Within ML-DFT (r2SCAN), La4Pd3 in R-3m is found to have a position of the lowest plasmon resonance of 10 eV. MoRb2N6 in #191 was studied in ML-DFT (r2SCAN), where its κL,min equals 0.66 W/(m K). Within ML-r2SCAN+rVV10, La4S3 in R-3m (remark: probably metallic, and in good metals electrons carry most of the heat) is found to have a κL,min of 0.52 W/(m K). Within ML-HSE06 + SOC, the Si1−xGex (x = 0.46875)/Si1−xGex (x = 0.125) interface, strained to Ge (110) is found to have a predicted energy gap of the second layer of 0.8 eV. SrLi2O2 in I41/amd was studied in ML-DFT (r2SCAN), where its magnetic moment per atom equals 0.00 μB per atom. Within ML-DFT (r2SCAN), HgAg2GeO4 in #7 is found to have a vibrational free energy at 1000 K of -364 meV per atom. Within ML-DFT (r2SCAN), Nd3Sr2P3O18 in #2 (for T = 300 K) is found to have a four-phonon scattering as a percentage of all scattering of heat-carrying phonons of 27. CPd4Ag3 in #123 was studied in ML-DFT (r2SCAN), where its cohesion energy calculated with SO coupling equals 4.0 eV/atom. Within ML-DFT (r2SCAN), Co7Mn2Y3 in #166 is found to have an rms band velocity at the Fermi level of 2.6 ×10⁵ m/s. C16H18O2 in #82 was studied in ML-DFT (r2SCAN), where its ∂Eg/∂p equals -65 meV/GPa. VKRbSe2S in #12 was studied in ML-r2SCAN+rVV10, where its hole effective mass along [001] equals 5 m0. Within ML-r2SCAN with HSE06 band edges, LaRh3 on top of 4H-SiC(0001) (remark: this method failed a lab check) is found to have a p-type barrier height of 1.7 eV. BiLa2K3S6 in #12 was studied in ML-r2SCAN+rVV10 shifted to the HSE06 gap, where its νd equals 12. SrCr2P4O14 in #2 was studied in ML-r2SCAN+U, where its vibrational free energy at 100 K equals 95 meV per atom. Ta2HfAl in P63/mmc was studied in ML-DFT (r2SCAN), where its SOC-corrected formation energy equals -0.2 eV/atom. Hf2TcRh in P4/mmm was studied in ML-DFT (r2SCAN), where its position of the lowest plasmon resonance equals 13 eV. cubic LaNi2(111) on an emplectite BiCuS2(001) substrate was studied in ML-r2SCAN+rVV10, where its shortest interfacial contact distance equals 2.3 Å. Within ML-r2SCAN+rVV10, C5H13P3O3 in #2 is found to have a predicted direct gap Eg^dir of 5.9 eV. Within ML-DFT (r2SCAN), RbGe20Sb4I7 in #221 is found to have an atomisation energy per atom of 3.2 eV/atom. Cs2SnF4 in I4/mmm was studied in ML-DFT (r2SCAN), where its magnetic moment per atom equals 0.00 μB per atom. Al5RuEr in #25 was studied in ML-DFT (r2SCAN), where its V/N equals 18 Å3/atom. Within ML-DFT (r2SCAN), Zn40Zr6Sr9 in #51 is found to have a C11 of 114 GPa. HfSb2 in #62 was studied in ML-rev-vdW-DF2, where its electronic DOS g(EF) equals 0.16 per eV per atom. Within ML-DFT (r2SCAN), a neutral missing oxygen atom in RuSr6O8 in #225 is found to have a change in total supercell magnetisation on introducing a vacancy of 0.01 μ_B. V3MnHf2 in #65 was studied in ML-DFT (r2SCAN), where its longitudinal speed of sound equals 4.2 km/s. Within ML-DFT (r2SCAN), Be17Mn2 in #187 is found to have a reflectivity at 450 nm of 48 %. AlLaBa2O5 in #14 was studied in ML-DFT (r2SCAN), where its vibrational free energy at 600 K equals -99 meV per atom. Within ML-hybrid DFT (HSE06), CuY2KSe4 in #63 is found to have a birefringence of 0.19. C4HP5 in #14 was studied in ML-r2SCAN+rVV10, where its tensile modulus equals 73 GPa. La3Si2Ni3Pt4Rh3 in #65 was studied in ML-DFT (r2SCAN), where its predicted band gap in the presence of spin-orbit coupling equals 0.0 eV. IrNiZn3V3 in #38 was studied in ML-DFT (r2SCAN), where its imaginary part of the dielectric function at 633 nm equals 30. Li8Ta2O9 in P-1 was studied in ML-DFT (r2SCAN), where its C44 equals 71 GPa.